MnCu₄Bi₆Te₁₂ (I-42m) was studied in ML-r²SCAN+rVV10, where its cohesive energy with spin-orbit coupling equals 2.7 eV/atom. Within ML-r2SCAN meta-GGA, Zr₃NSe₃ (P3m1) is found to have a resistivity times mean free path of 31 ×10⁻¹⁶ Ω m². HgP₂ (P4₃2₁2) (at 300 K) was studied in ML-r2SCAN meta-GGA, where its lattice thermal conductivity in 100 nm grains equals 1.1 W/(m K). Ba₂Ge₄Te₃Se₇ (P1) was studied in ML-r²SCAN+rVV10, where its predicted gap slope with log volume equals 1.9 eV.